Properties predicted by machine learning:

We ran ML-r²SCAN on the Al2O3–crystalline TaTiN2 interface, with 4.5 O/nm² at the interface (remark: a learned potential made the glass) and found that its W_sep (unrelaxed) is 4.01 J/m^2.